Estimated by a model fitted to DFT

With estimated r2SCAN+rVV10, we obtain for PbFCl-type BaHBr(001) on top of tetragonal HfO2(001) an ideal work of separation of 0.35 J/m^2.